Properties predicted by machine learning for possibly hypothetical materials (not calculations)

[ML-DFT (r2SCAN)] Ti2CrIr5 [Pbam]: shear modulus μ = 143 GPa
[ML-r²SCAN+U] EuTi2Sr5 [Pbam]: shear modulus μ = 10.1 GPa
[ML-DFT (r2SCAN)] CuPdZr2 [P21/m]: shear modulus μ = 34.7 GPa
[ML-DFT (r2SCAN)] Cu2YZn [P63/mmc]: shear modulus μ = 35.5 GPa